Learned estimates of DFT results for materials that may not exist (not calculations):

We ran ML-r²SCAN+rVV10 on PbRb2O2 (P-1, #2) and found that its Debye temperature θD is 166 K.